Estimates for ideal, clean interfaces

We ran surrogate r²SCAN+rVV10 on R-3m B13C2(01-12) on P21 HfZrO4(10-2) [ferroelectric hafnia (210)] (remark: this method failed a lab check: work of separation) and found that its ideal work of separation (W_sep) is 3.19 J/m².

When the Na2PtO2(001)/scandium vanadate (100) interface is calculated with surrogate r²SCAN+rVV10, the ideal work of separation (W_sep) is 0.71 J/m².